Formula & Space group & Case & Method & Remark & Result \\
\hline
amorphous Zn–Ga–Ba–O (16.7 at.% Zn, 14.8 at.% Ga, 14.8 at.% Ba and 53.7 at.% O) & - & - & ML-r²SCAN & a learned potential made the glass & static dielectric constant 13.1 \\
Sc8TeSeS8 & P-4m2 & - & ML-r²SCAN & - & formation energy -2.07 eV/atom \\
tetragonal Cr2WRu5B2 & P4/mbm & (100) surface & ML-r²SCAN & - & surface energy 3.06 J/m2 \\
amorphous Hf70Ti25Ta5 oxide & - & - & ML-r²SCAN & a learned potential made the glass & static dielectric constant 21.2 \\
triclinic CePuHPdSF & P1 & - & ML-r2SCAN+rVV10 & - & formation energy -1.97 eV/atom \\
orthorhombic EuInO3 & Pnma & In interstitial (In(i)), under the most favorable growth conditions for the defect & ML-r2SCAN with HSE06 band edges & further charges may be stable & formation energy with Fermi level in mid gap 3.16 eV \\
TaS2/h-BN monolayer junction & - & - & ML-r2SCAN+rVV10 with HSE06 band edges & this method failed a lab check & electron barrier 3.99 eV \\
A15 tungsten & - & S at infinite dilution & ML-r²SCAN & - & heat of solution from its element 2.31 eV \\
amorphous Zr56Si44 oxide & - & - & ML-r²SCAN & a learned potential made the glass & static dielectric constant 12.2 \\
Ca0.5Sr0.5SnO3/KSb0.75Nb0.25O3 heterojunction, coherently strained to (001)-oriented SrTiO3 & - & - & an ML model of a dielectric-dependent hybrid + SOC & this method failed a lab check & hole barrier from the first layer into the second -0.07 eV \\
PbSnO3/Sr0.5Pb0.5Hf0.75Ti0.25O3 on AgTaO3(001) & - & - & an ML model of a dielectric-dependent hybrid + SOC & this method failed a lab check & hole barrier from the first layer into the second -0.39 eV \\
HgNb2O6 & C2/m & - & ML-r2SCAN+rVV10 & - & bulk modulus 108 GPa \\
Po7S4 & P21212 & Po and S on each other's sites, charge: 0 & ML-r²SCAN & - & energy to exchange two nearby atoms 0.18 eV \\
amorphous Y–Si–O–N (23.6 at.% Y, 15.8 at.% Si, 47.9 at.% O and 12.7 at.% N) & - & - & an ML model of a learned potential & - & density 4.34 g/cm³ \\
orthorhombic BaLaCuTe3 & Cmcm & H interstitial defect (H(i)) & an ML model of the study of a defect (r2SCAN, against HSE06's band edges) & further charges may be stable & defect's formation energy in mid-gap, under the growth that favours it 1.77 eV \\
amorphous Zr34Al31Ba20Si15 oxide & - & - & ML-r2SCAN+rVV10 & a learned potential made the glass & Young's modulus 86 GPa \\
orthorhombic ordered Ba0.5Sr0.5NaTeF & Fmmm & Tb dopant on a Na site (Tb(Na)) & ML-HSE & further charges may be stable; 4f levels left out & transition level above valence band (+1/0) 2.76 eV \\
CuTe/O-terminated diamond (111) interface & - & - & ML-r2SCAN with HSE06 band edges & this method failed a lab check & electron barrier 3.82 eV \\
GaAs0.4375Sb0.5625/Al0.625Ga0.375As0.8125Sb0.1875 on GaSb(110) & - & - & ML-HSE06 + SOC & this method failed a lab check & hole barrier from the first layer into the second 0.37 eV \\
orthorhombic Zn2TaN3 & Cmc2_1 & Li dopant on a Zn site (Li(Zn)) & ML-r2SCAN with HSE06 band edges & further charges may be stable & transition level above valence band (0/-1) 0.31 eV \\
a-La0.6Sn0.4O1.7/4H-SiC heterojunction & - & - & ML-r2SCAN with hybrid band edges & a learned potential made the glass; this method failed a lab check & electron barrier -0.66 eV \\
cubic Ni3Ge7 & Im-3m & (211) surface & ML-r²SCAN & - & surface energy 0.55 J/m2 \\
Cs2CaClBr3 & Immm & - & ML-r2SCAN+rVV10 & - & electron effective mass 0.40 m_e \\
cubic PbF2 (111)/hexagonal ZnO (11-20) heterojunction & - & - & ML-r2SCAN+rVV10 with HSE06 band edges & - & valence offset (film less substrate) -0.71 eV \\